Machine-learning estimates, not calculations

- tetragonal TiGa3(112)/spinel MgSc2S4(100): estimated r2SCAN+rVV10 (remark: this method failed a lab check: work of separation) work of separation per unit area 1.16 J/m²